Crystal & Space group & Functional & Predicted band gap [eV] \\
\hline
Zr2ReIn & Fm-3m & ML-DFT-r2SCAN & 0.00 \\